A machine-learned model estimated all of the following values to approximate the stated functional; they are not calculations or measurements. Some random noise has been added.

The ML-predicted HSE E_bind for neutral pair from neutral constituents (isolated defects minus complex) for the C_Ge-C_Ge complex in diamond-cubic Ge is about -0.95 eV.
System: Ag on Ca's site next to Cl on F's site in CaF2 (Fm-3m); functional: ML-predicted HSE; binding energy for neutral pair from neutral constituents (isolated defects minus complex): 1.4 eV.
The short answer is that the ML-predicted HSE overall binding energy for a vacancy whose nearest neighbours include three Zn and one Sb in diamond cubic Si (remark: all defects neutral) is 7.65 eV.
If ML-predicted r²SCAN is used for V (110) on HfC (110) with boron at 6.6 atoms per nm² where the two meet (remark: not checked against measurements), the resulting work of separation (relaxed, with the impurity staying on whichever surface gives the lower energy) is 4.9 J/m^2.
For reference, the ML-predicted r²SCAN segregation energy for substitutional boron at the interface of VNi<sub>3</sub> on Ge (110) (remark: an idealized interface) is -0.4 eV.
The ML-predicted r²SCAN functional places the segregation energy for the sodium interstitial where HfN meets Si (110) (remark: an idealized interface) at 0.08 eV.
We report the ML-predicted r²SCAN dopant segregation energy (positive if the dopant prefers the semiconductor interior to every interface site) for the YRh/Si (111) interface with the hydrogen interstitial (remark: an idealized interface) as -1.6 eV.
Evaluating the binding energy of the added interstitial for a vacancy with three Sb on neighbouring lattice sites in α-Ge with one sulfur atom in an interstitial position attached (remark: all defects neutral) with ML-predicted HSE gives about 1.4 eV.
We consider the nickel-sulfur pair (Ni_i–S_Ge) in diamond-cubic Ge (Fd-3m), for which the ML-predicted HSE binding energy for neutral pair from neutral constituents (positive means attraction) is about 0.9 eV.
Q: What is the ML-predicted r2SCAN+rVV10 relaxed adhesion energy (work per area to split the interface, minimized over which surface keeps the impurity) for W (110) in contact with tungsten carbide-structured TaN (10-10) across an interface containing 10.7 nitrogen atoms per square nanometre (remark: this method has passed no lab check, and failed one on pairs that react)? A: 0.6 J/m^2.
The ML-predicted r²SCAN interface segregation energy (lowest-energy interface site minus semiconductor bulk site) for one indium atom in place of a host Ge atom at the Ge (001) face beneath a layer of Lu<sub>5</sub>Si<sub>3</sub> (remark: an idealized interface) is -0.7 eV.
Next is In (101) in contact with Al-terminated LiAlO<sub>2</sub> (101) across an interface containing 3.6e14 silicon atoms per square centimetre (remark: not checked against measurements), where ML-predicted r²SCAN puts the relaxed work of separation at about 0.9 J/m^2.
Property: binding energy (positive if they attract) (between neutral defects); system: H on O's site next to P on N's site in Si2N2O (Cmc21); ML-predicted HSE value: about 0.6 eV.
In the ML-predicted HSE description of interstitial chlorine held at a cluster of three In substituted next to a vacancy in silicon (remark: all defects neutral), the incremental interstitial binding energy is 3.90 eV.
